Machine-learning estimates for real and hypothetical materials:

compound, functional, interfacial energy γ [J m-2]
Zr5Te4/AlGaAs2(110), ML-r²SCAN, 0.40
RuAl/CdSe(10-10), ML-r²SCAN, 0.93